These calculated values have been blurred a little, so none is exact

Compound; Case; Method; +2/+1 level below the conduction band minimum [eV]
4H-SiC; fluorine on the carbon site next to a phosphorus atom occupying a silicon site; approximate HSE06; 1.08